Estimates, from a fitted model

# ML-estimated thermal conductivity [W/(m K)]; ML-estimated atomic volume [Å³]; ML-estimated Debye temperature Θ_D [kelvin]
Lu3Te4: 3.84 30.8 180
Al₂InAs₃: 8.0 24.2 320
NiBa₂O₃: 1.88 17.23 300
BaNd₂Te₄: 1.03 36.4 180
MgHgS₂: 1.62 23.6 210
Cu₂As₀.₉₇Ta₀.₀₃ClO₄: 2.89 14.16 320
TiCoTe: 6.0 17.57 320
Dy(HS)3: 1.77 15.29 290
InCuSe₃ (R-3): 1.50 24.0 190
CuHo₀.₄Dy₀.₆Sb₂: 16.7 22.3 210
Y2Te3 (P-4m2): 1.54 32.9 210
Ag3BiS3 (Pnma): 0.269 22.0 130
Ag₃ScSe₃: 0.394 21.8 190
CdGa₂GeS₆ (R3): 1.47 22.4 270
SrGa2GeSe6: 0.70 25.8 220
LiScF₄: 5.3 11.19 490
Tb₂Zr₂O₇: 1.95 13.25 520
BaIn₁.₉₆Ga₀.₀₄P₂ (P6₃/mmc): 2.65 27.0 260
Zr₀.₉₂Nd₀.₀₈Se₀.₉: 3.05 21.1 310
Zn₀.₅₇Cd₀.₄₃Te: 2.52 30.2 190
SrMg(SiO₃)₂: 4.24 11.64 590
GaN₀.₈Sb₀.₂: 15.4 14.25 460
Ca₁.₀₀₈Mg₀.₉₈₄Fe₀.₀₀₅Mn₀.₀₀₂₇Co₀.₀₀₀₃C₂O₆ (R-3): 5.8 10.60 580
PrNd3Se6 (P21/m): 1.06 26.6 230
Ho₃Mg₅O₁₂: 4.85 11.50 530
Eu₂Zr₂Se₇: 1.02 25.2 220
Mg₄GeSe₆: 1.46 23.9 260
Ca₄Bi₆Se₁₃ (P2₁/m): 0.85 27.9 190
Cs3P: 0.492 43.2 110
Bi₁.₁₃In₀.₈₇Se₃: 0.64 27.3 170
TiInNi: 5.5 16.45 330
Zr1.0304Sc0.0896Ir0.98Sb0.9: 5.7 20.2 290